Properties predicted by machine learning for materials that may not exist

barium bromophosphate (No. 14) was studied in ML-DFT-r2SCAN, where its effective mass of holes equals 12 m₀.

B4Mo2W2Se11S (C2) was studied in ML-DFT-r2SCAN, where its effective mass of holes equals 1.1 m₀.

PbCdCl4 (C2/m) was studied in ML-r2SCAN+rVV10, where its effective mass of holes equals 1.5 m₀.

ordered Na1.2Li0.8NbTlS4 (No. 1) was studied in ML-r2SCAN+rVV10, where its effective mass of holes equals 2.6 m₀.

Within ML-DFT-r2SCAN, C8H5Mn2NO8 (No. 2) is found to have an effective mass of holes of 22 m₀.

Within ML-r2SCAN+rVV10, C13H11Br2NO (No. 2) is found to have an effective mass of holes of 7 m₀.

Within ML-DFT-r2SCAN, Ga3ScSrO7 (No. 35) is found to have an effective mass of holes of 4 m₀.

Gd2SbI2Cl3F4 (No. 42) was studied in ML-r2SCAN+rVV10, where its effective mass of holes equals 1.0 m₀.

Ti4Ta3Zr2N13 (No. 83) was studied in ML-DFT-r2SCAN, where its effective mass of holes equals 0.8 m₀.

Within ML-DFT-r2SCAN, Cu2Fe3Sb3O14 (No. 166) is found to have an effective mass of holes of 5 m₀.

rubidium hexafluorohafnate (No. 164) was studied in ML-DFT-r2SCAN, where its effective mass of holes equals 16 m₀.

Within ML-r2SCAN+rVV10, Au3Rb2CsSb2 (No. 166) is found to have an effective mass of holes of 0.5 m₀.

Within ML-r2SCAN+U, Sr3YMo3O15La4 (No. 6) is found to have an effective mass of holes of 5 m₀.

Within ML-r2SCAN+rVV10, Hf3Cs4S14 (No. 15) is found to have an effective mass of holes of 2.7 m₀.

C8H19NO8 (No. 2) was studied in ML-r2SCAN+rVV10, where its effective mass of holes equals 12 m₀.

ZnCs2Po2 (No. 72) was studied in ML-r2SCAN+rVV10, where its effective mass of holes equals 1.6 m₀.

InMg2K2Cl7 (No. 139) was studied in ML-r2SCAN+rVV10, where its effective mass of holes equals 2.2 m₀.

ThCe2S5 (No. 62) was studied in ML-HSE06 with spin-orbit coupling where it matters, averaged at 300 K, over all directions, where its avg. m_h* at the HSE06 level equals 15 m₀.

Within ML-r2SCAN+rVV10, InGeS3 (No. 162) is found to have an effective mass of holes of 1.1 m₀.

Within ML-HSE06 with spin-orbit coupling where it matters, averaged at 300 K, over all directions, ordered YAgSe1.5S0.5 (No. 8) (carriers: holes) is found to have an avg. m_h* at the HSE06 level of 0.5 m₀.

KRb3Cs2Br6 (No. 12) was studied in ML-r2SCAN+rVV10, where its effective mass of holes equals 4 m₀.

AlGa2BiO6 (No. 15) was studied in ML-DFT-r2SCAN, where its effective mass of holes equals 2.8 m₀.

Within ML-r2SCAN+U, VTaInO6 (No. 227) is found to have an effective mass of holes of 6 m₀.

Zr3Hf3TeSeO10 (No. 160) was studied in ML-r2SCAN+rVV10, where its effective mass of holes equals 1.0 m₀.

CuFeSe2O7 (P1) was studied in ML-r2SCAN+U, where its effective mass of holes equals 11 m₀.

Within ML-r2SCAN+rVV10, Na2Si3P3 (No. 12) is found to have an effective mass of holes of 0.9 m₀.

Within ML-r2SCAN+U+rVV10, In3Mn4O15N (No. 149) is found to have an effective mass of holes of 6 m₀.

V2AgO6 (No. 2) was studied in ML-r2SCAN+U, where its effective mass of holes equals 2.4 m₀.

CsCoO5P (No. 19) was studied in ML-r2SCAN+U, where its effective mass of holes equals 24 m₀.

AgNi2H3S2O10 (Cm) was studied in ML-r2SCAN+U, where its effective mass of holes equals 7 m₀.

Zr2Ni2InBi (P21) was studied in ML-DFT-r2SCAN, where its effective mass of holes equals 1.1 m₀.

ordered SrSn0.5Ge0.5O3 (No. 2) was studied in ML-DFT-r2SCAN, where its effective mass of holes equals 2.1 m₀.